Neural-network predictions for real and hypothetical materials (not calculations).

Formula  Space group  Theory  States at Fermi level with spin-orbit coupling [per eV per atom]
NiRu2Sc3Sn3  P-62m, no. 189  ML-r2SCAN  0.619